## Zr5CuBi3 (P63/mcm), (10-10) surface
ML-RPBE results
adsorption energy of OH by RPBE: -1.81 eV

## Zr6Si2B (P-62m)
ML-r²SCAN results
estimated band gap: 0.00 eV

## 67Al2O3–27.2B2O3–5.8SiO2 glass (mol%)
ML-r2SCAN+rVV10 results
remark: a learned potential made the glass
formation energy: -3.01 eV/atom

## Sr3P2O8(0001)/CdZnTe2(100) [zincblende (110)] stack
ML-r2SCAN+rVV10 results
remark: this method failed a lab check
work of separation: 0.23 J/m²

## InAlP2 (P-4m2, No. 115), P-on-Al antisite
ML-r2SCAN with HSE06 band edges results
remark: further charges may be stable
transition level above valence band (0/-1): 1.98 eV

## NaSb (Pmc2_1, No. 26), Fe on the Sb site
ML-DD-RSH-CAM results
remark: further charges may be stable
transition level above valence band (0/-1): 0.55 eV

## Mg24Ni7PdO32 (Pm-3m, No. 221)
ML-r2SCAN+U results
shear modulus: 125 GPa

## Mg2Rh4Si3 (Cmce, No. 64)
ML-r²SCAN results
plasma frequency: 3.38 eV

## Sc4Zn3Ga (R-3m, No. 166)
ML-r²SCAN results
plasma frequency: 3.72 eV

## HfTi5P5(01-12) surface (R3m, No. 160)
ML-RPBE results
adsorption energy of OH by RPBE: -1.62 eV

## BaSrSF2 (C2/c, No. 15)
ML-HSE results
estimated band gap: 4.26 eV

## BAsO4 (P2_1/m, No. 11)
ML-r²SCAN results
shear modulus: 48.2 GPa